Estimates, from a fitted model

ML-estimated Poisson's ratio
PdMgBN: 0.28
ErB2O2: 0.25
Na2NiMoO5: 0.30
Ruddlesden-Popper Al2SrHo2O7: 0.24
FeTi6SiO4: 0.27
RbH12Ga3N2: 0.26
PdC: 0.35
Fe15As2I3O24: 0.33